Machine-learning estimates, not calculations

Within ML-estimated r2SCAN+rVV10, P63/mmc Zr3Al3C5(0001) on I-42d ZnSnAs2(101) (remark: this method failed a lab check: work of separation) is found to have a work of interfacial separation of 1.58 J/m². Within ML-estimated r2SCAN+rVV10, TaN(10-11) (P-6m2) on Ag(100) is found to have a work of interfacial separation of 2.88 J/m². Within ML-estimated r2SCAN+rVV10, ScAl3(100) on Pt2Si(101) is found to have a work of interfacial separation of 3.17 J/m². P-6m2 LiPd(10-11) on Fm-3m LaTe(100) was studied in ML-estimated r2SCAN+rVV10, where its work of interfacial separation equals 1.67 J/m². Within ML-estimated r2SCAN+rVV10, ScAl3(100) on CaBr2(110) (remark: this method failed a lab check: work of separation) is found to have a work of interfacial separation of 0.43 J/m². Within ML-estimated r2SCAN+rVV10, ErNiSb(110) on K3AuO(110) is found to have a work of interfacial separation of 0.82 J/m². Within ML-estimated r2SCAN+rVV10, R-3m Sb(0001) on Fm-3m Ag(100) is found to have a work of interfacial separation of 1.06 J/m². Within ML-estimated r2SCAN+rVV10, VP(10-10) on ZrS2(0001) (remark: this method failed a lab check: work of separation) is found to have a work of interfacial separation of 0.54 J/m². Within ML-estimated r2SCAN+rVV10, Rb2S3(010) on MgGeN2(010) is found to have a work of interfacial separation of 1.04 J/m². Within ML-estimated r2SCAN+rVV10, Ti(0001) on K2PtS2(001) (remark: this method failed a lab check: work of separation) is found to have a work of interfacial separation of 0.39 J/m². Within ML-estimated r2SCAN+rVV10, Pd(100) on hexagonal Co(0001) is found to have a work of interfacial separation of 3.77 J/m². Within ML-estimated r2SCAN+rVV10, TbMg(110) on Zr(0001) is found to have a work of interfacial separation of 2.32 J/m². Within ML-estimated r2SCAN+rVV10, Fm-3m Ir2P(110) on R-3c LaCuO3(11-20) is found to have a work of interfacial separation of 2.09 J/m². NbIr(101) on MgAl2O4(111) was studied in ML-estimated r2SCAN+rVV10 (remark: this method failed a lab check: work of separation), where its work of interfacial separation equals 3.05 J/m². LaMg2(111) on Co2AlSi2(0001) was studied in ML-estimated r2SCAN+rVV10, where its work of interfacial separation equals 2.95 J/m². Cmcm LaRh(111) on R-3m NaTmS2(10-14) was studied in ML-estimated r2SCAN+rVV10 (remark: this method failed a lab check: work of separation), where its work of interfacial separation equals 1.22 J/m². Within ML-estimated r2SCAN+rVV10, V2C(010) on CuGaSe2(101) (remark: this method failed a lab check: work of separation) is found to have a work of interfacial separation of 2.57 J/m². TiAl3(001) on Ta2N(0001) was studied in ML-estimated r2SCAN+rVV10, where its work of interfacial separation equals 4.81 J/m². RbBr(110) on RuAl2(111) was studied in ML-estimated r2SCAN+rVV10, where its work of interfacial separation equals 0.36 J/m². Within ML-estimated r2SCAN+rVV10, Na2S(111) on ZnSe(110) is found to have a work of interfacial separation of 0.3 J/m². Fm-3m HoTe(100) on Pnma GaO2H(100) was studied in ML-estimated r2SCAN+rVV10 (remark: this method failed a lab check: work of separation), where its work of interfacial separation equals 0.74 J/m². Nb2B3(010) on BaZnF4(010) was studied in ML-estimated r2SCAN+rVV10 (remark: this method failed a lab check: work of separation), where its work of interfacial separation equals 0.68 J/m². Within ML-estimated r2SCAN+rVV10, TiTe2(0001) on Ti(10-10) is found to have a work of interfacial separation of 2.09 J/m². HoTl(100) on YPt3(100) was studied in ML-estimated r2SCAN+rVV10, where its work of interfacial separation equals 4.55 J/m².